Machine-learning estimates, not calculations

compound, functional, remark, work of separation [J/m²]
Cmcm TiSi2(001) on Pna21 ZnGeN2(100), ML-r2SCAN+rVV10, this method failed a lab check: work of separation, 1.98
cubic CdS(110) with a hexagonal YB2(10-11) overlayer, ML-r2SCAN+rVV10, this method failed a lab check: work of separation, 1.76
I41md TaP(001) on R-3m NaN3(11-20), ML-r2SCAN+rVV10, this method failed a lab check: work of separation, 2.42
Au(111)/B-terminated Mo2B(001) (CuAl2 structure) interface, ML-r2SCAN+rVV10, "this method has passed no lab check, and failed one on pairs that react", 2.79
orthorhombic Ti6Ge5(010) with a body-centered cubic K(100) overlayer, ML-r2SCAN+rVV10, -, 1
face-centered cubic Pb(100) with a tetragonal Nb4O5(100) overlayer, ML-r2SCAN+rVV10, -, 1.75
orthorhombic Cu2ZnSiS4(010) with an orthorhombic CaAg(001) overlayer, ML-r2SCAN+rVV10, this method failed a lab check: work of separation, 1.09
body-centered cubic Nb(100) with an orthorhombic SrSn(111) overlayer, ML-r2SCAN+rVV10, -, 2.44
orthorhombic Pd3B(001) with an AlB2-type ThNi2(10-10) overlayer, ML-r2SCAN+rVV10, -, 3.38
tetragonal BaCu2O2(001) with a cubic AlP(110) overlayer, ML-r2SCAN+rVV10, -, 1.57
Fm-3m Al(110) on I4/mmm Y2BiO2(001), ML-r2SCAN+rVV10, -, 2.02
P63/mcm Ti5Si3(10-10) on Fm-3m KI(100), ML-r2SCAN+rVV10, this method failed a lab check: work of separation, 0.54
orthorhombic Sr2Si(100) with a tetragonal NbP(001) overlayer, ML-r2SCAN+rVV10, this method failed a lab check: work of separation, 2.17
cubic PbS(100) with a rhombohedral InSe(0001) overlayer, ML-r2SCAN+rVV10, -, 0.27
SiC(110) (F-43m) with a hexagonal Sr(10-11) overlayer, ML-r2SCAN+rVV10, this method failed a lab check: work of separation, 2.09
monoclinic Ni3Sn4(20-1) with a cubic Ir(100) overlayer, ML-r2SCAN+rVV10, -, 3.88
cubic NaCl(100) with a tetragonal MnAl(001) overlayer, ML-r2SCAN+rVV10, this method failed a lab check: work of separation, 0.47
I4/mcm RbN3(112) on Pbca PdSe2(001), ML-r2SCAN+rVV10, -, 0.31
Fd-3m Ti2C(111) on R-3m B6As(01-12), ML-r2SCAN+rVV10, this method failed a lab check: work of separation, 5.02
TaN(10-10) (P-6m2) with a hexagonal close-packed Lu(10-10) overlayer, ML-r2SCAN+rVV10, -, 3.49
cubic YbHg(111) with a hexagonal close-packed Lu(0001) overlayer, ML-r2SCAN+rVV10, -, 2.23
NaCl-type KI(100) with a wurtzite CuI(10-10) overlayer, ML-r2SCAN+rVV10, -, 0.21
monoclinic YTaO4(001) with a TiO2(101) (I4_1/amd) overlayer, ML-r2SCAN+rVV10, -, 1.29
pyrochlore Bi2Ir2O7(111) with a cubic Mo3Ge(111) overlayer, ML-r2SCAN+rVV10, -, 3.58